Every entry in this file is a machine-learned estimate of what the listed functional would return, not a calculated or measured result. Some random noise has been added.

Evaluating the dopant segregation energy (best interface site relative to the semiconductor interior, negative if the interface is preferred) for an extra W atom between lattice sites at an interface site in the YPb₂ (relaxed from COD 1523371)/Si(111) stack (remark: an idealized interface) with surrogate r2SCAN gives -1.3 eV.
Entry for Sc₃Si₅ (AlB2 type with ordered vacancies) on Ge(001) with an interstitial Na atom at the interface (remark: an idealized interface): surrogate r2SCAN dopant segregation energy (best interface site relative to the semiconductor interior, negative if the interface is preferred) = about -1.0 eV.
The surrogate r2SCAN data give the bulk-to-interface segregation energy for the YB₂ (relaxed from COD 1510853)/Si(111) interface with the H interstitial (remark: an idealized interface) as -2.1 eV.
The surrogate HSE06 data give the binding energy E_b for neutral pair from neutral constituents (energy cost of separating the pair) for the (Y_B–Ruᵢ) defect complex in cubic BAs as 2.1 eV.
